Calculated results with some random noise added

{"compound": "In2O3", "space_group": "Ia-3", "system": "vacancy-mediated Si diffusion, bixbyite, on In's site, paired with a vacancy of In, charge -2", "method": "approximate r2SCAN", "migration enthalpy (in all three dimensions) [eV]": 1.98}
{"compound": "LiTaO3", "system": "Cl_i with charge -1, rhombohedral", "method": "approximate r2SCAN", "remark": "In r2SCAN another form that isn't compact lies up to 0.3 eV below the one that the barrier counts from", "kinetic barrier to long-range diffusion (in all three dimensions) [eV]": 0.93}
{"compound": "ZrO2", "space_group": "P21/c", "system": "As migration by the interstitial mechanism, monoclinic, charge -1", "method": "approximate HSE06", "energy barrier for diffusion (excluding formation) (within the (1 0 0) plane) [eV]": 1.8}
{"compound": "SiC", "system": "Mn atom at an interstitial site with charge +1, 4H", "method": "approximate HSE06", "remark": "The lowest form's or the saddle's largest moves, in the smaller cell and then in HSE06, add up to over 0.8 Å, so HSE06's value is less sure; At the highest saddle the closed shell isn't the lowest electronic state; If the spin changes on the way, to 2 unpaired electrons, the barrier in r2SCAN in the smaller cell could be as low as 3.01 eV; If the spin changes on the way, to 4 unpaired electrons, the barrier in r2SCAN could be as low as 2.41 eV; If the spin changes on the way, to 4 unpaired electrons, the barrier in HSE06 could be as low as 2.28 eV", "migration energy (within the (0 0 1) plane) [eV]": 3.6}
{"compound": "GaN", "system": "diffusing Hf interstitials carrying total charge +4, wurtzite", "method": "approximate r2SCAN", "remark": "In r2SCAN a form with the displaced host atom further from the guest, or the host further rearranged, lies up to 0.2 eV below the lowest compact form", "migration barrier (within the (0 0 1) plane) [eV]": 2.02}
{"compound": "TiC", "system": "Pd substituting Ti and migrating via a Ti vacancy, rock-salt", "method": "approximate r2SCAN", "remark": "The search reached its limit of time before it had tried every likely hop, so a lower path is likelier than usual; The C atoms round a vacancy of Ti can bond to each other in many ways, of which a search meets only some", "rate-limiting migration barrier (in all three dimensions) [eV]": 6.59}
{"compound": "GeO2", "system": "+1 state of Br on interstitial sites, α-quartz", "method": "approximate r2SCAN", "energy barrier for diffusion (excluding formation) (along [0 0 1]) [eV]": 1.02}
{"compound": "C", "space_group": "Fd-3m", "system": "mobile interstitial Cl with charge -1, diamond-cubic", "method": "approximate r2SCAN", "remark": "The program warned of excitonic_instability at the lowest form or on the highest hop, so an electronic state may not be the lowest; At the highest saddle the closed shell isn't the lowest electronic state; If the spin changes on the way, to 2 unpaired electrons, the barrier in r2SCAN could be as low as 2.56 eV; If the spin changes on the way, to 2 unpaired electrons, the barrier in HSE06 could be as low as 2.89 eV", "long-range migration barrier (in all three dimensions) [eV]": 3.17}
{"compound": "wurtzite AlN", "system": "vacancy-mediated Y_Al (V_Al partner) carrying total charge -3", "method": "approximate r2SCAN", "activation energy for migration (within the (0 0 1) plane) [eV]": 2.72}
{"compound": "SnO2", "space_group": "P42/mnm", "system": "interstitial Cr atom, q = +3, rutile, unpaired electrons: 3", "method": "approximate r2SCAN", "remark": "By the program's test, r2SCAN's top is a crossing of two electronic states, and not a smooth saddle", "migration energy (along [0 0 1]) [eV]": 2.54}
{"compound": "Si2N2O", "space_group": "Cmc21", "system": "interstitial Li atom with charge +1, orthorhombic", "method": "approximate r2SCAN", "kinetic barrier to long-range diffusion (along [0 0 1]) [eV]": 0.42}
{"compound": "CdTe", "space_group": "F-43m", "system": "Ta_i in charge state +2, zinc-blende, unpaired electrons: 3", "method": "approximate r2SCAN", "remark": "The search reached its limit of time before it had tried every likely hop, so a lower path is likelier than usual; If the spin changes on the way, to 1 unpaired electrons, the barrier in r2SCAN could be as low as 0.87 eV", "rate-limiting migration barrier (in all three dimensions) [eV]": 0.96}
{"compound": "zinc-blende GaSb", "system": "+1 state of B(i)", "method": "approximate r2SCAN", "migration barrier (in all three dimensions) [eV]": 0.06}
{"compound": "SrTiO3", "space_group": "I4/mcm", "system": "He interstitial carrying total charge 0, tetragonal", "method": "approximate HSE06", "hopping barrier for long-range diffusion (in all three dimensions) [eV]": 0.98}
{"compound": "MgO", "space_group": "Fm-3m", "system": "chlorine hopping via vacancies, rock-salt, on O's site, paired with a vacancy of O, charge +1", "method": "approximate r2SCAN", "remark": "At the highest saddle the closed shell isn't the lowest electronic state", "migration barrier (in all three dimensions) [eV]": 4.84}
{"compound": "orthorhombic YF3", "system": "interstitial Ge atom with charge 0", "method": "approximate r2SCAN", "migration enthalpy (along [0 1 0]) [eV]": 0.59}
{"compound": "Ga2O3", "space_group": "C2/m", "system": "Cl migration by the interstitial mechanism, β-phase, charge +1", "method": "approximate r2SCAN", "activation energy for migration (along [0 1 0]) [eV]": 0.21}
{"compound": "Ru", "system": "substitutional Cr on the Ru sublattice diffusing with a Ru vacancy, hcp", "method": "approximate r2SCAN", "diffusion barrier (in all three dimensions) [eV]": 1.98}
{"compound": "Al2O3", "space_group": "R-3c", "system": "interstitial Hf in charge state +2, corundum", "method": "approximate HSE06", "energy barrier for diffusion (excluding formation) (along [0 0 1]) [eV]": 2.87}
{"compound": "SiO2", "space_group": "P3221", "system": "N on O moving with a neighbouring V_O in charge state -1, α-quartz", "method": "approximate r2SCAN", "remark": "At the highest saddle the closed shell isn't the lowest electronic state", "diffusion barrier (along [0 0 1]) [eV]": 4.75}
{"compound": "NiSi2", "space_group": "Fm-3m", "system": "Nb on Ni moving with a neighbouring V_Ni, fluorite-type", "method": "approximate r2SCAN", "remark": "The r2SCAN search in 96 sites also met a path whose top is at only about 2.6 eV", "migration energy (in all three dimensions) [eV]": 2.88}
{"compound": "BN", "space_group": "P63/mmc", "system": "interstitial Co diffusion, hexagonal, charge +1, unpaired electrons: 2", "method": "approximate r2SCAN", "hopping barrier for long-range diffusion (within the (0 0 1) plane) [eV]": 0.75}
{"compound": "SiGe", "space_group": "F-43m", "system": "migration of interstitial zirconium, ordered zinc-blende, charge 0, unpaired electrons: 2", "method": "approximate r2SCAN", "kinetic barrier to long-range diffusion (in all three dimensions) [eV]": 2.16}
{"compound": "AlAs", "system": "substitutional N on the As sublattice diffusing with a As vacancy in the -1 charge state, zinc-blende", "method": "approximate r2SCAN", "activation energy for migration (in all three dimensions) [eV]": 2.81}